These calculated values have been blurred a little, so none is exact

4H-SiC (P6$_3$mc), interstitial Cr (Cr$_{i}$) diffusion, charge state +1, unpaired electrons: 1
functional: approximate r2SCAN
remark: If the spin changes on the way, to 3 unpaired electrons, the barrier in r2SCAN could be as low as 3.01 eV; If the spin changes on the way, to 3 unpaired electrons, the barrier in HSE06 could be as low as 3.01 eV; If the spin changes on the way, to 5 unpaired electrons, the barrier in r2SCAN in the smaller cell could be as low as 3.12 eV
barrier to migration along the (0 0 1) plane: 2.83 eV

GaP, interstitial Zr (Zr$_{i}$) diffusion, charge state +1, unpaired electrons: 3
functional: approximate HSE06
remark: If the spin changes on the way, to 1 unpaired electrons, the barrier in r2SCAN could be as low as 1.49 eV; If the spin changes on the way, to 1 unpaired electrons, the barrier in HSE06 could be as low as 1.59 eV
migration energy (E$_m$) for three-dimensional transport: 2.78 eV

bulk 2H-WSe$_2$ (P6$_3$/mmc), interstitial P (P$_{i}$) diffusion, charge state 0, unpaired electrons: 1
functional: approximate r2SCAN
barrier to migration along the (0 0 1) plane: 1.54 eV

InP, interstitial As (As$_{i}$) diffusion, charge state +1
functional: approximate r2SCAN
remark: The lowest form's or the saddle's largest moves, in the smaller cell and then in HSE06, add up to over 0.8 Å, so HSE06's value is less sure
migration energy (E$_m$) for three-dimensional transport: 0.4 eV

CdTe, interstitial Be (Be$_{i}$) diffusion, charge state +2
functional: approximate HSE06
migration energy (E$_m$) for three-dimensional transport: 0.69 eV

zincblende BN (F$\bar{4}$3m), interstitial Ag (Ag$_{i}$) diffusion, charge state +1
functional: approximate r2SCAN
migration energy (E$_m$) for three-dimensional transport: 1.23 eV

rutile TiO$_2$ (P4$_2$/mnm), vacancy-mediated F diffusion on the O sublattice, charge state +3
functional: approximate r2SCAN
remark: The guest and the vacancy have formal charges of one sign, so they may repel, and be kept together only by the definition
migration energy (E$_m$) for three-dimensional transport: 1.37 eV

GaAs (F-43m), S migration by the interstitial mechanism, zinc-blende, charge 0
functional: approximate HSE06
migration energy (E$_m$) for three-dimensional transport: 0.62 eV